At the ML-r2SCAN level, SrCaGaF₇(100) in P2/c (from the bulk band edges) shows an ionisation energy of 8.93 eV. According to ML-r2SCAN+U, chiolite-type Na₅Cr₃F₁₄(011) (from the bulk band edges) has an ionisation energy of 6.41 eV. According to ML-r2SCAN, Rb₃CdNp₂O₉(201) in P1 (from the bulk band edges) has an ionisation energy of 4.88 eV. At the ML-r2SCAN level, FrNBrF₃(010) in P1̄ (from the bulk band edges) shows an ionisation energy of 6.64 eV. According to ML-HSE06, Mg₅Be₇As₈(011̄1) in P3m1 (from the bulk band edges) has an ionisation energy of 4.25 eV. According to ML-r2SCAN+rVV10, Tm(VO₃)₃(100) in P2₁/c (from the bulk band edges) (remark: 4f levels left out) has an ionisation energy of 8.88 eV. At the ML-r2SCAN level, AgNbO₂F₂(221) in Cmmm (from the bulk band edges) shows an ionisation energy of 6.86 eV. At the ML-r2SCAN level, the (001) surface of Ba2Ag(AsO4)2 in C2/m (from the bulk band edges) shows an ionisation energy of 5.77 eV. At the ML-r2SCAN level, perovskite SmRhO₃(100) (from the bulk band edges) (remark: 4f levels left out) shows an ionisation energy of 4.88 eV. At the ML-r2SCAN level, Ba₅CuO₆(111) in C2/m (from the bulk band edges) shows an ionisation energy of 2.68 eV. At the ML-r2SCAN level, BiOF(001) in Fddd (from the bulk band edges) shows an ionisation energy of 6.51 eV. At the ML-r2SCAN level, SbVO₅(100) in Pnma (from the bulk band edges) shows an ionisation energy of 9.17 eV.